Machine-learning estimates, not calculations

| compound | space group | system | method | result |
|---|---|---|---|---|
| 4H-SiC | - | Be on C's site next to P on C's site | ML-HSE06 | binding energy of the complex formed via Be_C(0) + P_C(+1) → Be_C–P_C(+1) 0.51 eV |
| β-Ga2O3 | - | nearest-neighbor pair of an extra, interstitial Fe atom and a Nb atom occupying a Ga site | ML-estimated HSE06 | binding energy with pair and constituents neutral 0.27 eV |
| c-Si | - | P_Si-Pd_Si complex | estimated HSE06 | binding energy of the 0 complex 0.85 eV |
| monoclinic HfO2 | P21/c | La on Hf's site next to interstitial N | ML-HSE06 | association energy for La_Hf(-1) + N_i(-1) → La_Hf–N_i(-2) 0.16 eV |
| theta-Al2O3 | - | substitutional carbon on the oxygen sublattice paired with a lithium atom occupying an aluminum site | surrogate HSE06 | binding energy with the Fermi level at mid-gap 1.17 eV |
| beta-Si3N4 | P63/m | substitutional Y on the Si site with a single Hf atom replacing Si as its nearest neighbour | ML-estimated HSE06 | pair binding energy at total charge 0 0.24 eV |
| monoclinic ZrO2 | - | Cu on the Zr site next to Mg replacing a Zr atom | ML-estimated HSE06 | binding energy for all-neutral constituents 1.09 eV |
| α-quartz SiO2 | - | complex of an arsenic atom occupying a silicon site and phosphorus in place of one oxygen atom | ML-HSE06 | energy released by the reaction As_Si(-1) + P_O(-1) → As_Si–P_O(-2) 0.29 eV |
| wurtzite GaN | P63mc | Fe_i interstitial beside C at a N site | ML-HSE06 | binding energy (positive if they attract) (C_N(-1) + Fe_i(+2) → C_N–Fe_i(+1)) 1.94 eV |
| zinc-blende GaAs | F-43m | substitutional Cl on the As site directly beside Li at an interstitial site | ML-estimated HSE06 | binding energy of the complex formed via Cl_As(0) + Li_i(+1) → Cl_As–Li_i(+1) 0.28 eV |
| InGaZnO4 | P2/m | Zr occupying one In site paired with a single Nb atom replacing Zn at nearest-neighbour distance, an ordered alloy | estimated HSE06 | defect-pair binding energy for Nb_Zn(+2) + Zr_In(+1) → Nb_Zn–Zr_In(+3) -0.39 eV |
| rhombohedral LaAlO3 | R-3c | nearest-neighbour pair of one P atom in place of a host La atom and the Ge_La substitutional defect | surrogate HSE06 | binding energy of the neutral pair 1.03 eV |
| wurtzite AlN | P63mc | As_N-Se_N pair | ML-predicted HSE06 | binding energy of the pair in charge state +2 -0.14 eV |
| zinc-blende ZnS | - | N on S's site next to interstitial S | ML-estimated HSE06 | pair binding energy at total charge 0 1.53 eV |
| ZB InP | - | P on In's site next to interstitial Li | ML-estimated HSE06 | binding energy (positive if they attract) (P_In(+2) + Li_i(+1) → P_In–Li_i(+3)) -0.64 eV |